Estimated by a model fitted to DFT

| crystal | symmetry | case | functional | hopping barrier for long-range diffusion [eV] |
|---|---|---|---|---|
| InP | F-43m | platinum migration by the interstitial mechanism, zinc-blende, charge 0 | ML-predicted r2SCAN | 0.7 |